{"formula": "Mn₃Nb₆NiSe₁₆O₄", "sg": "P4/m", "xc": "ML-hybrid DFT (HSE06)", "estimated band-gap energy [eV]": 0.00}